Q: What does ML-r2SCAN+rVV10 give for the (0 0 1) KGaGeS₄ surface (space group P2₁, no. 4)?
A: The ionisation energy is 5.10 eV.

Q: What does ML-r²SCAN give for Ge₄BeB₃N₂ (space group R3m, no. 160)?
A: The intrinsic resistivity at 300 K is 16.0 micro-ohm cm.

Task: estimate the ML-r2SCAN+rVV10 result for GeSe(001) (Pnma)/LaGaO₃(001) (Pnma) (remark: this method failed a lab check).
Answer: ideal work of separation 0.68 J m-2

Task: estimate the ML-r2SCAN+rVV10 result for AgCu₂AsS₄ (space group Pmn2₁, no. 31).
Answer: formation energy per atom -0.21 eV atom⁻¹

Q: What does ML-r²SCAN give for ZrTaN₃ (space group R3̄, no. 148)?
A: The m_h* is 0.98 m₀.

Q: What does ML-r2SCAN+rVV10 with HSE06 band edges give for bismuth on the tellurium site in Nb₂Te₉ (space group P1̄, no. 2) (at the defect's most favorable μ limit) (remark: further charges may be stable)?
A: The formation energy with the Fermi level at midgap is 0.51 eV.

Q: What does ML-r²SCAN give for the (5 2 0) KPtSi surface (space group P2₁3, no. 198)?
A: The surface energy per unit area is 0.62 J m-2.

Task: estimate the ML-r2SCAN+rVV10 with HSE06 band edges result for Ir(111) on top of LaAlO₃(101̄0).
Answer: electron Schottky barrier 2.57 eV